Output of a DFT surrogate for known or invented materials (not calculations).

Within ML-r²SCAN, glassy La66N34 (remark: a learned potential made the glass) is found to have a formation energy of -0.93 eV/atom. Within ML-r2SCAN+rVV10, amorphous Si74B26 oxide (remark: a learned potential made the glass) is found to have a formation energy of -2.87 eV/atom. Within ML-r2SCAN+rVV10, amorphous Si43H24N33 at 2.561 g/cm³ (remark: a learned potential made the glass) is found to have a formation energy of -0.53 eV/atom. amorphous B50Si41Ta9 oxide was studied in ML-r2SCAN+rVV10 (remark: a learned potential made the glass), where its formation energy equals -2.77 eV/atom. Within ML-r2SCAN+rVV10, amorphous Sn48Zn23Mg18Al11 oxide (remark: a learned potential made the glass) is found to have a formation energy of -2.05 eV/atom. Within ML-r²SCAN, amorphous W46Fe13Zr24Te17 (remark: a learned potential made the glass) is found to have a formation energy of 0.14 eV/atom. amorphous Al71Si22Hf7 oxynitride with 48% N was studied in ML-r2SCAN+rVV10 (remark: a learned potential made the glass), where its formation energy equals -2.24 eV/atom. Within ML-r2SCAN+rVV10, glassy Se50B27As23 (remark: a learned potential made the glass) is found to have a formation energy of -0.19 eV/atom. melt-quenched amorphous Fe46B36Co18 was studied in ML-r²SCAN (remark: a learned potential made the glass), where its formation energy equals -0.04 eV/atom. amorphous Ge51Mo49 oxide was studied in ML-r2SCAN+rVV10 (remark: a learned potential made the glass), where its formation energy equals -2.00 eV/atom. amorphous In36Ga32Zn32 oxide was studied in ML-r2SCAN+rVV10 (remark: a learned potential made the glass), where its formation energy equals -1.79 eV/atom. Within ML-r2SCAN+rVV10, glassy Si0.24B0.55N0.17H0.04 (2.748 g/cc) (remark: a learned potential made the glass) is found to have a formation energy of -0.07 eV/atom.